Neural-network predictions for known or invented materials (not simulated directly).

ML-hybrid DFT (HSE06) run on monoclinic Hf2CuNi2Pd2Si4 (Pm) finished: estimated band gap = 0.00 eV
ML-hybrid DFT (HSE06) run on monoclinic C2H6CaO6 (P21/c) finished: estimated band gap = 7.01 eV
ML-hybrid DFT (HSE06) run on orthorhombic CuAl3Sb2Te2 (Pmc21) finished: estimated band gap = 1.61 eV
ML-hybrid DFT (HSE06) run on monoclinic ordered Mg0.2Hg0.4Cd0.4Te (Cm) finished: estimated band gap = 1.11 eV
ML-hybrid DFT (HSE06) run on orthorhombic RbBi2Cl7 (Cmmm) finished: estimated band gap = 2.55 eV
ML-hybrid DFT (HSE06) run on rhombohedral SeSc2Sb2 (R-3m) finished: estimated band gap = 0.00 eV
ML-hybrid DFT (HSE06) run on orthorhombic Mn2FeIrO7 (Imma) finished: estimated band gap = 0.04 eV
ML-HSEsol run on MgHgZn2Se4 (I-42m) finished: estimated band gap = 1.96 eV
ML-hybrid DFT (HSE06) run on NpPbS2F9 (C2/c) finished: estimated band gap = 3.14 eV
ML-QSGW run on orthorhombic BeGaAsTe (Pmm2) finished: estimated band gap = 2.02 eV
ML-hybrid DFT (HSE06) run on Li4GeRuO6 (C2) finished: estimated band gap = 1.84 eV
ML-hybrid DFT (HSE06) run on trigonal BiInV2O8 (P-3m1) finished: estimated band gap = 4.18 eV